Surrogate-model predictions

With surrogate r2SCAN+rVV10, we obtain for InS(100) [Pnnm]/RbAu(110) [Pm-3m] a work of separation of 0.61 J m-2.

With surrogate r2SCAN+rVV10, we obtain for Pt(100) [Fm-3m]/Ti3AlC2(0001) [P6_3/mmc] a work of separation of 6.79 J m-2.